Surrogate-model predictions

| Formula | System | Theory | Result |
|---|---|---|---|
| ZrO2 | Pd interstitial in the +2 charge state, tetragonal | estimated r2SCAN | kinetic barrier to long-range diffusion 2.29 eV |
| SiC | Ru interstitial [+3], 3C | estimated r2SCAN | rate-limiting migration barrier 2.86 eV |